Rough figures, taken from calculations and perturbed at random

When interstitial Fe (Fe_{i}) diffusion in anatase TiO2 in I4_1/amd (triply positive, unpaired electrons: 5) is calculated with approximate DFT (r2SCAN), the migration barrier (in all three dimensions) is 1.23 eV.
We ran approximate DFT (r2SCAN) on interstitial vanadium diffusion in zinc-blende AlAs in F-43m (net charge 0, unpaired electrons: 5) and found that its migration barrier (in all three dimensions) is 0.53 eV.
When Zr migration by the vacancy mechanism in Y2O3 in Ia-3 (bixbyite, on Y's site, paired with a vacancy of Y, charge -2) is calculated with approximate DFT (r2SCAN), the migration barrier (in all three dimensions) is 3.1 eV.
We ran approximate hybrid DFT (HSE06) on As migration by the interstitial mechanism in C in Fd-3m (diamond-cubic, charge -1) (remark: The program warned of excitonic_instability at the lowest form or on the highest hop, so an electronic state may not be the lowest; At the highest saddle the closed shell isn't the lowest electronic state; If the spin changes on the way, to 2 unpaired electrons, the barrier in r2SCAN could be as low as 7.31 eV; If the spin changes on the way, to 2 unpaired electrons, the barrier in HSE06 could be as low as 7.57 eV) and found that its migration barrier (in all three dimensions) is 8.3 eV.
When interstitial C (C_{i}) diffusion in diamond-cubic Si in Fd-3m (net charge 0) is calculated with approximate DFT (r2SCAN), the migration barrier (in all three dimensions) is 0.54 eV.
When interstitial Sn (Sn_{i}) diffusion in zircon-type HfSiO4 in I4_1/amd (net charge 0) is calculated with approximate hybrid DFT (HSE06) (remark: The lowest form's or the saddle's largest moves, in the smaller cell and then in HSE06, add up to over 0.8 Å, so HSE06's value is less sure), the migration barrier (along [0 0 1]) is 0.35 eV.
When Zr migration by the interstitial mechanism in Ge in Fd-3m (diamond-cubic, charge +2, unpaired electrons: 2) is calculated with approximate hybrid DFT (HSE06), the migration barrier (in all three dimensions) is 1.99 eV.
When interstitial Ag (Ag_{i}) diffusion in zinc-blende InP in F-43m (singly positive) is calculated with approximate hybrid DFT (HSE06), the migration barrier (in all three dimensions) is 0.38 eV.
We ran approximate DFT (r2SCAN) on interstitial O (O_{i}) diffusion in fluorite-type NiSi2 in Fm-3m and found that its migration barrier (in all three dimensions) is 0.64 eV.
We ran approximate DFT (r2SCAN) on interstitial Na (Na_{i}) diffusion in 4H-SiC in P6_3mc (singly positive) and found that its migration barrier (within the (0 0 1) plane) is 3 eV.
We ran approximate hybrid DFT (HSE06) on Cu migration by the vacancy mechanism in ZnSe in F-43m (zinc-blende, on Zn's site, paired with a vacancy of Zn, charge -2, unpaired electrons: 1) and found that its migration barrier (in all three dimensions) is 1.26 eV.
When interstitial Zn (Zn_{i}) diffusion in ordered zinc-blende In0.5Ga0.5As in P-4m2 (doubly positive) is calculated with approximate DFT (r2SCAN), the migration barrier (within the (0 0 1) plane) is 0.5 eV.